Machine-learning estimates, not calculations

ML-estimated HSE06 predicts that O on C's site next to Re on Si's site in 3C-SiC has an energy released by the reaction O_C(+2) + Re_Si(+1) → O_C–Re_Si(+3) of -0.55 eV.
ML-HSE06 gives the nearest-neighbour pair of Te substituting for N and one S atom in place of a host N atom in 2H-AlN a pair binding energy (S_N(+1) + Te_N(+2) → S_N–Te_N(+3)) of -0.69 eV.
estimated HSE06 gives a complex of a Cl_C substitution and a Cr interstitial in C (Fd-3m) an energy lowering upon pairing, Cl_C(+1) + Cr_i(+1) → Cl_C–Cr_i(+2) of 1.35 eV.
estimated HSE06 gives the Ge_Al-K_i pair in α-Al2O3 (R-3c) an energy lowering upon pairing, Ge_Al(-1) + K_i(+1) → Ge_Al–K_i(0) of 0.88 eV.